Formula  Space group  Theory  Result
rhombohedral PtMgF6  R-3  ML-r2SCAN  electronic permittivity 2.57
triclinic zinc metatitanate  P-1  ML-HSE06  electronic permittivity 3.78
hexagonal PdBaO3  P63mc  ML-r2SCAN  electronic permittivity 5.46
Sr2InNbO6  P21/c  ML-r2SCAN  electronic permittivity 4.29
orthorhombic aluminium oxychloride  Pmmn  ML-HSE06  electronic permittivity 2.85
hexagonal LaHPo  P-6m2  ML-r2SCAN  electronic permittivity by r2SCAN 9.4
Cu2Ti5O11  P-1  ML-r2SCAN  electronic permittivity by r2SCAN 6.42
PrMnPtO5  P-1  ML-r2SCAN+U and HSE06  electronic permittivity 6.08
Li3GaSnO5  Pna21  ML-HSE06  electronic permittivity 3.09
monoclinic MoAl2MgO7  Cm  ML-HSE06  electronic permittivity 3.60
tetragonal Bi10Ho5Br2Cl3O20  P4/mmm  ML-HSE06  electronic permittivity 4.96
orthorhombic CrAgO4  Pbam  ML-HSE06  electronic permittivity 6.55
tetragonal GaBN2  P-4m2  ML-HSE06  electronic permittivity 5.03
KPF6  R-3  ML-r2SCAN  electronic permittivity by r2SCAN 1.87
orthorhombic InBi3Se6  Pmc21  ML-r2SCAN  electronic permittivity by r2SCAN 13.1
cubic Al2BeSe4  Fd-3m  ML-r2SCAN  electronic permittivity by r2SCAN 7.07